## Au(100) contact to single-layer BiOCl
ML-r2SCAN+rVV10 with HSE06 band edges results
remark: this method failed a lab check
electron barrier: 0.00 eV

## As(0001) contact to single-layer Bi2Se3
ML-r2SCAN+rVV10 with HSE06 band edges results
remark: this method failed a lab check
electron barrier: -0.67 eV